Values estimated by a neural network for real and hypothetical materials (not simulated directly)

an ML model of a learned potential predicts that non-crystalline ScYLaOxNy (Sc:Y:La = 45:38:17, O:N = 75:25) has a density (d) of 4.71 g/cm3.
ML-r²SCAN with HSE06 band edges predicts that a magnesium-on-gallium substitution in Ga2 S3 in Cc (remark: further charges may be stable) has a (-1/0) thermodynamic transition level above the valence band edge of 0.81 eV.
ML-r²SCAN+rVV10 predicts that Y6Bi3As2Te in I4/mmm has a plasma frequency ωp of 2.98 eV.
ML-r²SCAN+rVV10 gives non-crystalline Hf0.33Ti0.28Nb0.21Y0.18O2.015 (remark: a learned potential made the glass) a mass per unit volume of 6.20 g/cm3.